Calculated results with some random noise added

With approximate HSE06, we obtain for N on the O site next to a Si atom occupying a Hf site in monoclinic HfO2 a E(+2/-1) − E_VBM of 2.25 eV.
Calculations on the C_O-La_Zr pair in HfZrO4 (Pc) (an ordered alloy) with approximate HSE06 (remark: the host may rearrange around C_O–La_Zr(+5); C_O–La_Zr(+5) may not be converged; the host may rearrange around C_O–La_Zr(+3)) yield a (+5/+3) level measured from the valence band maximum of 2.47 eV.